# ML estimates for known or invented materials (not simulated directly)

crystal & theory & electron barrier height [eV] \\
\hline
Pd(001) on BN(110) (zinc blende structure) & ML-r2SCAN+rVV10 with HSE06 band edges & 3.19 \\
Cu(001) on SiO2(101) (α-cristobalite structure) & ML-r2SCAN+rVV10 with HSE06 band edges & 3.66 \\
Ir (001) bonded to Sc$_2$O$_3$ (110) (bixbyite type) & ML-r2SCAN+rVV10 with HSE06 band edges & 2.71 \\
Mo(110) on Li2SiO3(100) (lithium metasilicate structure) & ML-r2SCAN+rVV10 with HSE06 band edges & 2.54 \\
Cd(0001) on MgSiN2(010) (β-NaFeO2 structure) & ML-r2SCAN+rVV10 with HSE06 band edges & 2.78 \\
Cu (111) bonded to HfGeO$_4$ (112) (scheelite type) & ML-r2SCAN+rVV10 with HSE06 band edges & 2.96 \\
Cd(0001) on LiF(001) (rock salt structure) & ML-r2SCAN+rVV10 with HSE06 band edges & 5.93 \\
Cu (111) bonded to BaSO$_4$ (001) (baryte type) & ML-r2SCAN+rVV10 with HSE06 band edges & 4.18 \\
Cu (001) bonded to Ti-terminated CaTiO$_3$ (010) (orthorhombic perovskite type) & ML-r2SCAN+rVV10 with HSE06 band edges & 0.37 \\
V (110) bonded to YAlO$_3$ (100) (orthorhombic perovskite type) & ML-r2SCAN+rVV10 with HSE06 band edges & 2.53 \\
Pt(001) on SiO2(100) (rutile structure) & ML-r2SCAN+rVV10 with HSE06 band edges & 3.17 \\
Al (001) bonded to CaZrO$_3$ (001) (orthorhombic perovskite type) & ML-r2SCAN+rVV10 with HSE06 band edges & 1.11 \\
Cu (001) bonded to Si-terminated La$_2$SiO$_5$ (010) (X1 oxyorthosilicate type) & ML-r2SCAN+rVV10 with HSE06 band edges & 2.15 \\
Ru (0001) bonded to NaF (110) (rock salt type) & ML-r2SCAN+rVV10 with HSE06 band edges & 3.56 \\
CuAu (101) bonded to Bi$_2$O$_3$ ($\bar{1}$01) (bismite type) & ML-r2SCAN+rVV10 with HSE06 band edges & 1.65 \\
Ni(001) on BaWO4(101) (scheelite structure) & ML-r2SCAN+rVV10 with HSE06 band edges & 2.21 \\